Estimates, from a fitted model

The ML-estimated volume modulus of AgSe<sub>3</sub> is 24 GPa (room temperature).
The ML-estimated volume modulus of K4Na6Be5F20 is 29 GPa (room temperature).